Values estimated by a neural network for possibly hypothetical materials (not simulated directly)

[ML-r2SCAN+rVV10] Im-3m Nb(110) on Imm2 Cu2GeTe3(101), fit 3 (remark: this method failed a lab check): work of separation W_sep = 2.68 J/m²
[ML-r2SCAN+rVV10] amorphous Zr55Ti33Si6B6 oxide (remark: a learned potential made the glass): Young's modulus (Y) = 125 GPa
[ML-r²SCAN] Zr3Ni8Rh in No. 160: predicted band gap = 0.00 eV
[ML-DD-RSH-CAM with spin-orbit coupling] Ag2Lu2SeTe3 in C2: predicted band gap = 1.67 eV
[ML-r2SCAN+rVV10] amorphous Hf0.6Si0.25Y0.1La0.05O1.925 (remark: a learned potential made the glass): energy of formation = -3.55 eV atom⁻¹
[ML-r²SCAN] C11H9CuIN3O in No. 2: high-frequency dielectric constant = 3.76
[ML-r²SCAN] face-centered cubic Au, Ho in dilute solid solution: ΔH_sol (elemental solute reference) = -2.70 eV
[ML-r²SCAN] Sc6Ga5Sn2Pd19 in No. 2: unscreened plasma frequency = 2.97 eV
[ML-r2SCAN+rVV10 with HSE06 band edges] interface between Rh(001) and Ta2O5(100): electron Schottky barrier = 1.36 eV
[ML-r²SCAN] La2W2N5H in No. 38: bulk elastic modulus = 201 GPa
[ML-r2SCAN+rVV10, quasi-harmonic to first order] ZnLu2SiN4 in No. 121: αV/3 at room temperature (r2SCAN) = 4.8 ppm/K
[ML-r2SCANh] Sr5Cu12MgSn6O24 in No. 5: formation enthalpy = -1.64 eV atom⁻¹
[ML-r²SCAN] amorphous Zr0.71Hf0.17Al0.12OxNy (N/(N+O) = 0.14) (remark: a learned potential made the glass): static dielectric constant = 23.2
[ML-HSE06] SiO2-SrO-TiO2 glass (molar ratio 92:6:2) (remark: a learned potential made the glass): predicted band gap Eg including band-tail states = 5.16 eV
[ML-r²SCAN] amorphous Hf0.58Nb0.29Ba0.13O2.015 (remark: a learned potential made the glass): static dielectric constant = 18.5
[ML-r2SCAN+rVV10] CsLiCeCl6 in P-31c, (10-12) surface: surface energy σ = 0.20 J/m²
[ML-r2SCAN+rVV10] Cs2Cd2AsI3 in P-4m2: formation enthalpy = -1.04 eV atom⁻¹
[ML-r2SCAN+rVV10 with HSE06 band edges] ScBO3(10-14) (R-3c) contacted by MoSi2(001) (I4/mmm) (remark: this method failed a lab check): electron Schottky barrier = 1.74 eV
[ML-r²SCAN] amorphous Si77P12B11 oxynitride with 14% N (remark: a learned potential made the glass): static dielectric constant = 4.23
[ML-r2SCAN+rVV10] CdCu4Ag2GeMo2S12 in I-42m, (001) surface: valence band maximum below the vacuum level = 5.60 eV
[ML-r2SCAN+rVV10] Cd2SnSiSe4 in No. 31: direction-averaged phonon thermal conductivity of the isotopically pure crystal at room temperature from the Boltzmann transport equation with r2SCAN = 1.37 W/(m K)
[ML-r2SCAN+rVV10] interface between Pb(001) and CaTiO3(100) (remark: this method failed a lab check): work of separation W_sep = 0.45 J/m²
[ML-r²SCAN] Ca3Sn2O7(130) surface in No. 63: surface energy σ = 1.19 J/m²
[ML-r²SCAN] HfC/BAs(001) stack: interfacial energy = 1.11 J/m²